compound; symmetry; system; functional; remark; result
orthorhombic TiCoPt (041); Cmcm; -; ML-r2SCAN; -; surface energy γ 2.15 J/m²
melt-quenched amorphous 56.1TiO2–27.4Ta2O5–16.6PbO (mol%); -; -; ML-r2SCAN; a learned potential made the glass; static relative permittivity εr 24.3
Os3Ir on amorphous HfO2 with 4.5 O/nm² between them; -; -; ML-r2SCAN; "a learned potential made the glass; this method failed a lab check"; effective workfunction Φ_eff 5.12 eV
orthorhombic MgVBO4; Cmcm; -; ML-r²SCAN+U; -; hole effective mass 6.3 mₑ
film of Sb(0001) on Na3As(0001); -; -; ML-r²SCAN+rVV10 with HSE06 band edges; this method failed a lab check; n-type Schottky barrier height 0.36 eV
orthorhombic K2C3O3N3H; Cmcm; -; ML-r2SCAN; -; conduction-band effective mass 3.2 mₑ
film of PtGa2 on GaN(10-10); -; -; ML-r²SCAN with HSE06 band edges; this method failed a lab check; n-type Schottky barrier height 1.23 eV
melt-quenched amorphous 68.4SiO2–29.6MgO–2Al2O3 (mol%); -; -; an ML model of a learned potential; -; mass density 2.41 g/cm^3
Ta5Ga2Si; I4/mcm; -; ML-r2SCAN; -; E_f -0.44 eV per atom
SiAt2Cl; Pnma; (211) surface; ML-r²SCAN+rVV10; -; surface energy γ 0.11 J/m²
rhombohedral K3NaVCl6; R-3c; -; ML-r²SCAN+U+rVV10; -; conduction-band effective mass 14.3 mₑ
C16H36Ag2N8O8; P-1; -; ML-r²SCAN+rVV10; -; hole effective mass 9.9 mₑ
SiC(110) (F-43m)/SrN2O6(110) junction; -; -; ML-r²SCAN+rVV10; this method failed a lab check; ideal work of separation 1.18 J/m²
rhombohedral RbTlUBr6; R-3; -; ML-r²SCAN+U; -; estimated VBM–CBM gap 1.72 eV
melt-quenched amorphous Hf0.66La0.34O1.156N0.449; -; -; ML-r²SCAN+rVV10; a learned potential made the glass; Young's modulus 118 GPa
Co(0001) deposited on Ga2O3(100) (β-gallia structure); -; -; ML-r²SCAN+rVV10 with HSE06 band edges; -; n-type Schottky barrier height 0.54 eV
monoclinic K2SiS3; C2/m; -; ML-r²SCAN+rVV10; -; E_f -1.31 eV per atom
spinel Ni2GeO4; -; Ni vacancy hopping, ion charge: 2, path: the easiest; ML-HSE06 on a learned potential's paths; -; barrier height for migration 0.96 eV
NiTi/a-ZrO2 interface, interfacial oxygen 2 nm⁻²; -; -; ML-r2SCAN; "a learned potential made the glass; this method failed a lab check"; effective workfunction Φ_eff 3.78 eV
melt-quenched amorphous Si22Te78; -; -; an ML model of a learned potential; -; mass density 4.74 g/cm^3
monoclinic Zr2ON2; C2/m; substitutional Al impurity at the N site (Al_N); an ML model of the study of a defect (r²SCAN, against HSE06's band edges); further charges may be stable; mid-gap defect formation energy in the most favourable chemical-potential limit 3.32 eV
rhombohedral NiHgO2 (01-12); R-3m; -; ML-r²SCAN+rVV10; -; surface energy γ 0.72 J/m²
rhombohedral ordered Bi2W0.5Mo0.5O6; R3; temp. 300 K; ML-r2SCAN; -; phonon thermal conductivity of the isotopically pure crystal 1.30 W m-1 K-1
tetragonal SiSe2 (103); I-42d; -; ML-r2SCAN; -; surface energy γ 0.61 J/m²
hexagonal ZrCuIn; P6_3mc; -; ML-PBEsol; -; estimated VBM–CBM gap 0.00 eV
tetragonal La9P5S5 (001); P4/n; -; ML-r2SCAN; -; E_ads(H) from r2SCAN 0.27 eV
tetragonal ZrTiHf (112); P4/nmm; -; ML-r2SCAN; -; surface energy γ 1.87 J/m²
rhombohedral BO; R-3m; temp. 300 K; ML-r²SCAN+rVV10; -; phonon thermal conductivity of the isotopically pure crystal 124 W m-1 K-1
triclinic SrAl2(P2O7)2; P-1; -; ML-r²SCAN+U; without LO-TO splitting; highest Γ-point phonon frequency 1241 cm^-1
Re(0001) deposited on Ga2O3(11−20) (corundum structure); -; -; ML-r²SCAN+rVV10; this method failed a lab check; ideal work of separation 2.10 J/m²
junction between BiAlO3 and K0.5Ag0.5Ta0.5Nb0.5O3, strained to La0.5Y0.5Sc0.75Lu0.25O3 (001); -; -; an ML model of a dielectric-dependent hybrid + SOC; this method failed a lab check; valence band offset (BiAlO3 relative to K0.5Ag0.5Ta0.5Nb0.5O3) 0.25 eV
melt-quenched amorphous Si0.95Mg0.05O1.037N0.609; -; -; ML-r²SCAN+rVV10; a learned potential made the glass; formation energy relative to the pure elements -2.16 eV per atom